| compound | theory | remark | energy of formation [eV per atom] |
|---|---|---|---|
| amorphous (SiO2)0.765(B2O3)0.204(P2O5)0.031 | ML-r²SCAN+rVV10 | a learned potential made the glass | -2.80 |
| amorphous (ZrO2)0.458(HfO2)0.425(Al2O3)0.117 | ML-r²SCAN+rVV10 | a learned potential made the glass | -3.61 |
| amorphous Ge24As37Se39 (at.%) | ML-r²SCAN+rVV10 | a learned potential made the glass | -0.05 |
| amorphous (HfO2)0.497(BaO)0.398(Ta2O5)0.105 | ML-r²SCAN+rVV10 | a learned potential made the glass | -3.48 |